Q: What does ML-HSE06 give for O vacancy in Si2OS3 (space group P-4n2) (remark: further charges may be stable)?
A: The transition level ε(0/1-) measured from the VBM is 3.88 eV.

Task: estimate the ML-r²SCAN+U result for magnesium vanadium oxide (Mg5V3O8) (space group Amm2).
Answer: shear modulus 124 GPa